Approximate values: calculated results with some random noise added.

[approximate r2SCAN+rVV10] The ideal work of separation for cubic ScNi2(110) with an orthorhombic NiSb2(110) overlayer is 3.28 J m-2.
Approximate r2SCAN+rVV10 predicts the ideal work of separation for SiO2(100) [P41212] with a cubic ZnSe(110) overlayer to be about 0.96 J m-2.
Using approximate r2SCAN+rVV10, we find that the ideal work of separation for V(110) on Ti-ended Ti2AlN(0001) (211 MAX structure) is 5.12 J m-2.
The W_sep obtained with approximate r2SCAN+rVV10 for BL GeP2S6 (remark: this method failed a lab check: work of separation) is 0.2 J m-2.
In the approximate r2SCAN+rVV10 description of hexagonal Ni3N(0001) with an orthorhombic HfGe2(010) overlayer, the ideal work of separation is 4.16 J m-2.
For a system consisting of Cu(001) on YF3(001) (β-YF3 structure) (remark: this method failed a lab check: a work of adhesion's change between two substrates), the approximate r2SCAN+rVV10 ideal work of separation is about 0.77 J m-2.
For a system consisting of NiAl(110) in contact with β-gallia-type Al2O3(100) (remark: this method failed a lab check: a work of adhesion's change between two substrates), the approximate r2SCAN+rVV10 ideal work of separation is 0.69 J m-2.
